Properties predicted by machine learning for known or invented materials:

Calculations on the (001) surface of SrNb2O6 (space group Pnma) with ML-r2SCAN meta-GGA yield a surface energy γ of 1.0 J m-2.

Calculations on the interface of In₀.₆₂₅Ga₀.₃₇₅As₀.₆₈₇₅P₀.₃₁₂₅ with MgS₀.₉₃₇₅Te₀.₀₆₂₅ (substrate: ZnSe(001)) with ML-HSE06 with spin–orbit coupling (remark: this method failed a lab check) yield an electron barrier from In₀.₆₂₅Ga₀.₃₇₅As₀.₆₈₇₅P₀.₃₁₂₅ into MgS₀.₉₃₇₅Te₀.₀₆₂₅ of 0.9 eV.

Calculations on (ZrO₂)₀.₄₆₄(SiO₂)₀.₄₃₁(B₂O₃)₀.₁₀₅ glass with ML-r2SCAN meta-GGA (remark: a learned potential made the glass) yield a zero-frequency dielectric constant of 10.

With ML-r2SCAN meta-GGA, we obtain for ScAl7Sb2Pd15Au21 (space group Cmcm) a bulk modulus K of 150 GPa.

Calculations on Ga₃LiNaSbSe₄ (space group No. 44) with ML-HSE06 hybrid DFT yield an estimated energy band gap of 1.4 eV.

Calculations on AuFeSe2 (space group Imm2) with ML-r2SCAN meta-GGA yield a bulk modulus K of 32 GPa.

Calculations on ZrB₂(0001) grown on Ru(0001) with ML-r2SCAN+rVV10 (remark: this method failed a lab check) yield an ideal work of separation (W_sep) of 5.8 J m-2.

With ML-r2SCAN+rVV10 with HSE06 band edges, we obtain for a substitutional hydrogen impurity at the sulfur site (H(S)) in Cs₂Ni₃S₄ (space group No. 194) (optimal growth conditions for forming the defect) (remark: further charges may be stable) a formation energy ΔE_f with the Fermi level at the center of the bandgap of 1.6 eV.

With ML-r2SCAN meta-GGA, we obtain for PdScCsO4 (space group P2/m) a static dielectric constant κ of 12.

With ML-HSE06 hybrid DFT, we obtain for KIn2F7 (space group P-62m) an electronic dielectric constant of 2.2.

With ML-r2SCAN meta-GGA, we obtain for Ba₂CuO₆U (space group No. 14) a mean κ_lat at room temperature with no phonon–isotope scattering (r2SCAN phonon BTE) of 2.1 W m-1 K-1.

With ML-r2SCAN meta-GGA, we obtain for the (101) surface of Mg2Zn4Al (space group I4/mmm) a vacuum work function of 4.0 eV.

With ML-r2SCAN meta-GGA, we obtain for Se in Ti at 800 K a GB segregation free energy of -0.6 eV.

Calculations on I4/mmm MoSi2(001) on P-4m2 AlInP2(100) [zincblende (110)], fit 3 with ML-r2SCAN+rVV10 (remark: this method failed a lab check) yield an ideal work of separation (W_sep) of 1.6 J m-2.

With ML-r2SCAN+rVV10 with HSE06 band edges, we obtain for R-3c CaCO3(0001) on F-43m GaN(110) a hole barrier from CaCO₃ into GaN of -1.5 eV.

With an ML model of the study of adsorption in HSE06 (starting from r2SCAN's structures), we obtain for the (01-12) surface of HfZr4C5 (space group R-3m) a ΔE_H* (HSE06) of -0.9 eV.

Calculations on Ba3Pt3Zn2 (space group Cmcm) with ML-r2SCAN meta-GGA yield an estimated energy band gap of 0.0 eV.

With ML-HSE06 hybrid DFT, we obtain for CrO₆SnTa (space group No. 8) an electronic dielectric constant of 4.5.

Calculations on Hf₂Ni₂Pd(101̄2) (space group No. 185) with ML-r2SCAN meta-GGA yield a vacuum work function of 3.9 eV.

With ML-r2SCAN with hybrid band edges, we obtain for amorphous Hf₀.₈Zr₀.₂O₁.₂₂N₀.₅₂ deposited on InGaSb₂ (remark: a learned potential made the glass; this method failed a lab check) a conduction band offset (Hf₀.₈Zr₀.₂O₁.₂₂N₀.₅₂ relative to InGaSb₂) of 2.2 eV.

With ML-r2SCAN+rVV10, we obtain for Pt(111) grown on Mo₂N(101) (remark: this method failed a lab check) an ideal work of separation (W_sep) of 5.2 J m-2.

With ML-r2SCAN+rVV10 with HSE06 band edges, we obtain for GeSb₂Te₄(0001) on top of Bi₂OS₂(001) a hole barrier from GeSb₂Te₄ into Bi₂OS₂ of 0.7 eV.

With ML-r2SCAN meta-GGA, we obtain for Al₂Pt₃Zn₂(100) (space group No. 72) a vacuum work function of 4.5 eV.

Calculations on amorphous Si52Ir48 oxide with ML-r2SCAN+rVV10 (remark: a learned potential made the glass) yield a Young's modulus of elasticity of 70 GPa.